Crystal, Space group, Case, Method, Remark, Result
K0.5Ag0.5Ta0.75Nb0.25O3/NaSbO3 on PbHfO3(001), -, -, an ML model of a dielectric-dependent hybrid + spin-orbit coupling, this method failed a lab check, hole barrier from the first layer into the second 0.62 eV
Bi4CS3, I4/mmm, -, ML-DFT-r2SCAN, -, bulk modulus 65 GPa
Ru₃Ce₄Sr₂Se₃O₁₃, "F4̄3m, No. 216", T = 300 K, ML-DFT-r2SCAN, -, isotopically pure lattice thermal conductivity 2.87 W/(m K)
2L-CuF(OH), -, -, ML-r2SCAN+rVV10, this method failed a lab check, work of separation 0.862 J/m²
Np2U3H3Br10F2, Pm, -, ML-r2SCAN+rVV10, -, hole mass 27.4 m_e
SnNi₂Fe₃Al, "Fm3̄m, No. 225", -, ML-DFT-r2SCAN, -, bulk modulus 154 GPa
AlMnCo₂, "P4/mmm, No. 123", (111)-oriented surface, ML-RPBE, -, adsorption energy of S by RPBE -2.14 eV
amorphous C₀.₅La₀.₂₇Si₀.₂₃ (2.787 g/cc), -, -, ML-r2SCAN+rVV10, a learned potential made the glass, Young's modulus 143 GPa
Mg₂AgLaF₈, "I4/mmm, No. 139", (213)-oriented surface, ML-DFT-r2SCAN, -, surface energy 0.59 J/m²
amorphous Al₀.₆₉Hf₀.₂₃In₀.₀₈O₁.₆₂, -, -, ML-DFT-r2SCAN, a learned potential made the glass, static dielectric constant 11.6
ZrLaSb, "P4/nmm, No. 129", -, "ML-r2SCAN+rVV10, quasi-harmonic to first order", -, mean linear thermal expansion at 300 K by r2SCAN 8.8 10⁻⁶/K
Au₁₈Co₁₂Nb₁₀Ta₁₅, "Pm, No. 6", "migration of the Au vacancy, path: the easiest", ML-r2SCAN on a learned potential's paths, -, migration barrier 1.13 eV
MgLa₂SiO₆, "P2₁/c, No. 14", temperature: 300, ML-DFT-r2SCAN, -, mean lattice thermal conductivity with one isotope of each element at 300 K by the Boltzmann equation in r2SCAN 5.1 W/(m K)
amorphous B86Mg14 oxide, -, -, ML-r2SCAN+rVV10, a learned potential made the glass, Young's modulus 44.5 GPa
SnAu₇Sr₂, "P4̄m2, No. 115", -, ML-DFT-r2SCAN, -, estimated band gap 0.00 eV
CdHoNaP₂, "P2/m, No. 10", -, ML-DFT-r2SCAN, 4f levels left out, estimated band gap 0.99 eV
NiFe₄Si₃, "I4/mcm, No. 140", "migration of the Si vacancy, path: the easiest", ML-r2SCAN on a learned potential's paths, -, migration barrier 0.69 eV
In₂NpSr₂I₂Br₈, "P2₁/c, No. 14", -, ML-r2SCAN+rVV10, -, electron effective mass 23.0 electron masses
GaP0.0625Sb0.9375/Hg0.6875Cd0.3125Se on GaSb(001), -, -, ML-HSE06 + spin-orbit coupling, this method failed a lab check, hole barrier from the first layer into the second 0.76 eV
FeLuBC, "Pm, No. 6", (012)-oriented surface, ML-DFT-PBEsol, -, surface energy 2.07 J/m²
GaSi₃C₃N, "R3m, No. 160", -, ML-r2SCANh, -, electronic permittivity 6.06
"interface of Hg₀.₅Cd₀.₂₅Mg₀.₂₅Se with MgS, coherently strained to (001)-oriented InAs", -, -, ML-HSE06 + spin-orbit coupling, this method failed a lab check, hole barrier from the first layer into the second 1.21 eV
Ca₂Ge₇O₁₆, "P4̄b2, No. 117", "point defect N_O, growth conditions giving the lowest defect formation energy", ML-r2SCAN with HSE06 band edges, further charges may be stable, formation energy with Fermi level in mid gap 2.73 eV
monolayer GeS on PtTe, -, -, ML-r2SCAN+rVV10, -, unrelaxed work of separation 0.35 J/m²